## Cs2SrHgBi2 [Pmc21], neutral Bi vacancy, Bi-rich
ML-r2SCAN results
formation energy: 1.50 eV

## LiLa3GeS7 [P63], V_{S}^0, sulfur chemical potential at its upper limit
ML-r2SCAN+rVV10 results
formation energy: 2.09 eV

## RuAsSe [P21], V_{As}^0, arsenic chemical potential at its upper limit
ML-r2SCAN+rVV10 results
formation energy: 3.23 eV

## Na2Se2 (sodium diselenide) [P63/mmc], V_{Na}^0, sodium chemical potential at its upper limit
ML-r2SCAN+rVV10 results
formation energy: 2.86 eV

## Ra3AlN3 [Pnma], V_{N}^0, nitrogen chemical potential at its upper limit
ML-r2SCAN results
formation energy: 1.59 eV

## ZrTc2Mo3C6 [R3m], V_{C}^0, carbon chemical potential at its upper limit
ML-r2SCAN results
formation energy: 0.61 eV

## BO(OH) [Pnma], neutral H vacancy, H-rich
ML-r2SCAN results
formation energy: 3.77 eV

## Ag2CaGeO4 [Pc], V_{O}^0, oxygen chemical potential at its upper limit
ML-HSE06 results
formation energy: 2.88 eV

## Zr4HfBr5 [I4/m], V_{Br}^0, bromine chemical potential at its upper limit
ML-r2SCAN results
formation energy: 3.22 eV

## Gd2Te3O12 [P-421m], V_{Te}^0, tellurium chemical potential at its upper limit
ML-r2SCAN results
formation energy: 9.53 eV

## CdGa4Sb4S [R3m], neutral S vacancy, S-rich
ML-r2SCAN+rVV10 results
formation energy: 2.97 eV

## Lu9Zr10N20 [R-3m], V_{N}^0, nitrogen chemical potential at its upper limit
ML-r2SCAN results
formation energy: 3.54 eV

## YAl2Si2 [P-3m1], V_{Si}^0, silicon chemical potential at its upper limit
ML-r2SCAN results
formation energy: 1.58 eV

## Rb2LiPO4 [Cmc21], neutral O vacancy, O-rich
ML-r2SCAN+rVV10 results
formation energy: 5.22 eV

## La2(N3)NF2 [C2/m], V_{F}^0, fluorine chemical potential at its upper limit
ML-r2SCAN results
formation energy: 5.85 eV

## Ca6Pt2Ag [Immm], V_{Pt}^0, platinum chemical potential at its upper limit
ML-r2SCAN results
formation energy: 2.37 eV

## Hf3MnGe6Ir2Ru4 [Pmn21], V_{Ru}^0, ruthenium chemical potential at its upper limit
ML-r2SCAN results
formation energy: 1.17 eV

## NdCoP [I4/mmm], V_{Nd}^0, neodymium chemical potential at its upper limit
ML-r2SCAN results
formation energy: 3.84 eV

## Mo2AlC [P63/mmc], V_{Mo}^0, molybdenum chemical potential at its upper limit
ML-r2SCAN results
formation energy: 1.60 eV

## Ta5AlP2 [I4/mcm], V_{P}^0, phosphorus chemical potential at its upper limit
ML-r2SCAN results
formation energy: 3.37 eV

## CdCu2TeO6 [R3], neutral O vacancy, O-rich
ML-r2SCAN results
formation energy: 2.31 eV

## TiSi (titanium monosilicide) [Pnma], V_{Si}^0, silicon chemical potential at its upper limit
ML-r2SCAN results
formation energy: 2.77 eV

## Ca6C5N [C2/m], V_{N}^0, nitrogen chemical potential at its upper limit
ML-r2SCAN results
formation energy: 2.54 eV

## Sr4BiInO8 [Cmmm], V_{Sr}^0, strontium chemical potential at its upper limit
ML-r2SCAN results
formation energy: 8.62 eV